Values estimated by a neural network for materials that may not exist (not calculations):

When ZrOsB4 (Pbam) is calculated with ML-r²SCAN, the unscreened plasma energy of free electrons is 3.7 eV. We ran ML-r²SCAN on Sr2Pd7 (R-3m) and found that its unscreened plasma energy of free electrons is 3.0 eV. When TiRh2 (Pnma) is calculated with ML-r²SCAN, the unscreened plasma energy of free electrons is 2.7 eV. When SrYTi2In4 (Amm2) is calculated with ML-r²SCAN, the unscreened plasma energy of free electrons is 2.3 eV.